# Machine-learning estimates for known or invented materials

Sr3Ca5Al8Pt4 in P-4m2
functional: ML-r2SCAN
ΔE_f: -0.67 eV/atom

CuScS2 in P3m1, #156, Cu self-interstitial
functional: ML-r²SCAN with HSE06 band edges
remark: further charges may be stable
ε(+1/0) − E_v: 1.85 eV

columbite MgNb2O6, F incorporated on the O sublattice
functional: ML-HSE06
remark: further charges may be stable
ε(+1/0) − E_v: 4.01 eV

fcc Au(111)/monoclinic BiVO4(010) interface
functional: ML-r²SCAN+rVV10 with HSE06 band edges
remark: this method failed a lab check
n-type Schottky barrier height: 0.51 eV